Properties predicted by machine learning for materials that may not exist

## titanium(0001) contact to single-layer MoSSe (S side down)
ML-r2SCAN+rVV10 results
unrelaxed work of separation: 3.07 J/m²